Estimated by a model fitted to DFT

HfO2 (P21/c), Si migration by the interstitial mechanism, monoclinic, charge 0
functional: ML-predicted r²SCAN
migration barrier: 2.23 eV

Y3Al5O12 (Ia-3d), Se migration by the vacancy mechanism, garnet, on O's site, paired with a vacancy of O, charge 0
functional: estimated r²SCAN
migration barrier: 3.68 eV